Machine-learning estimates for known or invented materials

ML-r2SCAN run on NaScGaZr2N5 [R3m], (11-20) surface, from the bulk band edges finished: ionization energy = 3.88 eV
ML-HSE06 run on (11-1)-oriented C16H14S2 surface [P-1], from the bulk band edges finished: ionization energy = 5.67 eV
ML-HSE06 run on (100)-oriented Pb5H6N3NaO7 surface [P2_1/m], from the bulk band edges finished: ionization energy = 5.34 eV
ML-HSE06 run on (001)-oriented BaPt(PO4)2 surface [C2/m], from the bulk band edges finished: ionization energy = 4.24 eV
ML-HSE06 run on RbK2AuO2 [Pnnm], (111) surface, from the bulk band edges finished: ionization energy = 3.04 eV
ML-HSE06 run on (010)-oriented Zr3MoN6 surface [Cmc2_1], from the bulk band edges finished: ionization energy = 6.74 eV
ML-HSE06 run on Cs4Re2O9 [P21], (100) surface, from the bulk band edges finished: ionization energy = 5.49 eV
ML-r²SCAN+rVV10 run on (21-1)-oriented Hf2TiO6 surface [P2_1/c], from the bulk band edges finished: ionization energy = 7.39 eV
ML-HSE06 run on (101)-oriented LuCrO3 surface [Pnma], from the bulk band edges finished: ionization energy = 5.94 eV
ML-HSE06 run on (011)-oriented Cs2Be3S4 surface [Ibam], from the bulk band edges finished: ionization energy = 5.27 eV
ML-HSE06 run on SrLaAgTe3 [Cmcm], (150) surface, from the bulk band edges finished: ionization energy = 5.24 eV
ML-r²SCAN+U run on (0001)-oriented SrNi(SO4)2 surface [R-3], from the bulk band edges finished: ionization energy = 5.97 eV
ML-HSE06 run on (100)-oriented ZnGa2Se4 surface [I-4], from the bulk band edges finished: ionization energy = 7.07 eV
ML-HSE06 run on (001)-oriented RuAl2 surface [Fddd], from the bulk band edges finished: ionization energy = 4.17 eV
ML-HSE06 run on (10-1)-oriented Tl2Se3 surface [C2/c], from the bulk band edges finished: ionization energy = 4.88 eV
ML-HSE06 run on (110)-oriented Mg2Sn surface [Fm-3m], from the bulk band edges finished: ionization energy = 3.93 eV